Surrogate-model predictions

film of hcp Tl(0001) on tetragonal InGaSb₂(100) [zincblende (110)] by ML-estimated r²SCAN+rVV10 (remark: this method failed a lab check: work of separation) → W_sep 0.64 J/m²
Fm-3m CaS(100) on Fm-3m LiBr(100) by ML-estimated r²SCAN+rVV10 → W_sep 0.73 J/m²